Rough figures, taken from calculations and perturbed at random

Calculations on interstitial H paired with Si incorporated on the Hf sublattice (H_i–Si_Hf) in monoclinic HfO2 with approximate HSE06 yield a (+/−) defect level above the top of the valence band of 3.51 eV.